Surrogate-model predictions

SiC (space group F-43m), Au on the Si site paired with a Si vacancy [+1], 3C
functional: ML-predicted HSE06
migration barrier: 4.76 eV

rock-salt ZrN, vacancy-assisted Se on N sites (with V_N)
functional: surrogate r2SCAN
migration barrier: 3.74 eV

monoclinic HfO2, vacancy-assisted Cd on Hf sites (with V_Hf) in the -6 charge state
functional: surrogate r2SCAN
energy barrier for diffusion (excluding formation): 2.32 eV

InGaAs2, +2 state of the Nb interstitial, ordered zinc-blende
functional: ML-r2SCAN
hopping barrier for long-range diffusion: 1.17 eV

rutile GeO2, interstitially diffusing C, q = +4
functional: ML-predicted r2SCAN
kinetic barrier to long-range diffusion: 1.19 eV

LiTaO3, diffusing B interstitials in charge state +1, rhombohedral
functional: surrogate r2SCAN
kinetic barrier to long-range diffusion: 1.23 eV

Sc2O3 (space group Ia-3), Co interstitial [+1], bixbyite
functional: surrogate HSE06
hopping barrier for long-range diffusion: 1.35 eV

ZnO (space group P63mc), Fe atom at an interstitial site in the +1 charge state, wurtzite
functional: ML-estimated r2SCAN
rate-limiting migration barrier: 0.45 eV

α-Al2O3, vacancy-assisted Br on O sites (with V_O) carrying total charge -1
functional: ML-r2SCAN
hopping barrier for long-range diffusion: 5.09 eV

Y3Al5O12 (space group Ia-3d), Ca migration by the interstitial mechanism, garnet, charge +2
functional: surrogate r2SCAN
long-range migration barrier: 0.85 eV

fluorite CaF2, Ge in interstitial configuration carrying total charge +2
functional: ML-estimated HSE06
migration barrier: 1.66 eV

Cu (space group Fm-3m), Cu-site Sb with an adjacent Cu vacancy, fcc
functional: estimated r2SCAN
diffusion barrier: 0.82 eV

InP, In-site Sr with an adjacent In vacancy, q = -4, zinc-blende
functional: ML-HSE06
migration barrier: 2.14 eV

AlN (space group P63mc), Mn hopping via vacancies, wurtzite, on Al's site, paired with a vacancy of Al, charge -2
functional: estimated r2SCAN
rate-limiting migration barrier: 2.6 eV

zinc-blende ZnSe, -2 state of substitutional C on the Se sublattice diffusing with a Se vacancy
functional: surrogate HSE06
long-range migration barrier: 2.36 eV

WSe2 (space group P63/mmc), migration of interstitial iodine, bulk 2H, charge -1
functional: surrogate HSE06
kinetic barrier to long-range diffusion: 1.31 eV

LaAlO3 (space group R-3c), +2 state of Pd in interstitial configuration, rhombohedral
functional: estimated r2SCAN
migration enthalpy: 2.3 eV

ZnS (space group F-43m), Se interstitial in the -2 charge state, zinc-blende
functional: ML-HSE06
migration barrier: 0.99 eV

zinc-blende GaP, Ag_Ga bound to a nearest-neighbour Ga vacancy in charge state -5
functional: surrogate HSE06
kinetic barrier to long-range diffusion: 2.08 eV

rutile SnO2, interstitial Bi atom with charge +5
functional: surrogate r2SCAN
migration energy: 1.68 eV

tetragonal ZrO2, 0 state of mobile interstitial Mo
functional: ML-estimated r2SCAN
kinetic barrier to long-range diffusion: 1.81 eV

Ta (space group Im-3m), Sr on Ta moving with a neighbouring V_Ta, bcc
functional: ML-r2SCAN
migration enthalpy: 1.34 eV

GaSb, Y on the Ga site paired with a Ga vacancy [-1], zinc-blende
functional: ML-predicted r2SCAN
migration barrier: 1.93 eV

In2O3, Mo_In–V_In complex with charge 0, bixbyite
functional: ML-r2SCAN
migration enthalpy: 3.14 eV

SiGe (space group F-43m), S_i [+2], ordered zinc-blende
functional: surrogate HSE06
migration barrier: 1.46 eV

SnO (space group P4/nmm), carbon migration by the vacancy mechanism, tetragonal, on O's site, paired with a vacancy of O, charge -2
functional: estimated r2SCAN
migration barrier: 2.05 eV

GaN (space group P63mc), migration of interstitial S, wurtzite, charge -2
functional: ML-estimated r2SCAN
rate-limiting migration barrier: 1.34 eV

TiO2, interstitial W atom with charge +2, anatase
functional: ML-r2SCAN
rate-limiting migration barrier: 1.73 eV

AlAs (space group F-43m), W migration by the interstitial mechanism, zinc-blende, charge +1
functional: estimated HSE06
migration barrier: 1.73 eV

germanium, Y interstitial, q = +3
functional: ML-estimated r2SCAN
migration barrier: 1.4 eV

rock-salt TiC, vacancy-assisted S on C sites (with V_C)
functional: ML-r2SCAN
migration barrier: 4.24 eV

BN (space group P63/mmc), K atom at an interstitial site in the +1 charge state, hexagonal
functional: ML-estimated r2SCAN
migration barrier: 0.29 eV